Approximate values from a learned model for possibly hypothetical materials (not calculations).

Formula & Space group & Case & Functional & Remark & Result \\
\hline
Zr3Mn2Ti & P4/mmm & - & ML-DFT (r2SCAN) & - & shear modulus of elasticity 35.1 GPa \\
Al4 Ba1 O7 & No. 15 & neutral Al-site vacancy (V_Al), Al-rich regime & ML-DFT (r2SCAN) & - & formation energy 12.38 eV \\
Ca1 Ga6 In2 O16 Sr3 & No. 14 & neutral Ca-site vacancy (V_Ca), Ca-rich regime & ML-DFT (r2SCAN) & - & formation energy 10.29 eV \\
BaSn2S4 & Pnma & - & ML-r2SCAN+rVV10 & - & shear modulus of elasticity 15.3 GPa \\
GaSb/Al0.625Ga0.375As0.4375Sb0.5625 interface on a (001) InP substrate & - & - & ML-HSE06 + spin-orbit coupling & this method failed a lab check & valence band step from the second layer to the first layer 0.70 eV \\
bilayer CrO2F2 & - & - & ML-r2SCAN+rVV10 & this method failed a lab check & interfacial work of separation 0.248 J/m² \\
Br1 Li4 Po2 Sb1 Sr2 & No. 156 & neutral Br-site vacancy (V_Br), Br-rich regime & ML-r2SCAN+rVV10 & - & formation energy 4.22 eV \\
Zn5Te4S & I-4 & (210) surface & ML-r2SCAN+rVV10 & - & valence band maximum below the vacuum level 5.59 eV \\
Ca7 Cu8 Ni1 O16 & No. 156 & - & ML-r2SCAN+U & - & formation energy per atom -1.85 eV/atom \\
C20H32CoN6O12 & No. 2 & - & ML-DFT (r2SCAN) & - & clamped-ion permittivity ε∞ computed with the r2SCAN functional 2.82 \\
La6 Rh3 S1 & No. 11 & - & ML-DFT (r2SCAN) & - & formation energy per atom -0.96 eV/atom \\
amorphous SiO2/HfO2 gate stack with 75% Dy–25% Ta oxide dipole layer & - & - & ML-DFT (r2SCAN) & a learned potential made the glass; this method failed a lab check; the HfO2 is largely crystalline & ΔVth -0.268 V \\
amorphous Al50Si34Zn16 oxynitride with 28% N & - & - & ML-DFT (r2SCAN) & a learned potential made the glass & static relative permittivity εr 8.5 \\
In0.1875Al0.8125As/In0.0625Ga0.9375As0.4375P0.5625 interface on a (001) GaP0.6875Sb0.3125 substrate & - & - & ML-HSE06 + spin-orbit coupling & this method failed a lab check & valence band step from the second layer to the first layer -0.19 eV \\
Bi1 Ge1 Na1 O4 & No. 62 & - & ML-DFT (r2SCAN) & without LO-TO splitting & highest-frequency Γ mode without LO–TO splitting 815 1/cm \\
Al1 Au2 Zn1 & No. 8 & - & ML-r2SCAN+rVV10 & - & formation energy per atom -0.29 eV/atom \\